Properties predicted by machine learning:

ML-r²SCAN predicts that the YGa6/CdZnTe2 (110) interface has an interfacial energy γ of 0.03 J/m².